Task: estimate the ML-r2SCAN+rVV10 result for C15 PrMg2 (110) on tetragonal CdSnAs2 (100) (remark: this method failed a lab check).
Answer: work of separation 2.12 J/m²

Q: What does ML-r2SCAN+rVV10 give for fcc Pt (110) on cubic CoAl (111) (remark: this method failed a lab check)?
A: The work of separation is 5.36 J/m².